Surrogate-model predictions for real and hypothetical materials (not calculations):

ML-r²SCAN run on La4Sb3 on AlGaAs2(001) finished: interfacial energy = -0.48 J/m2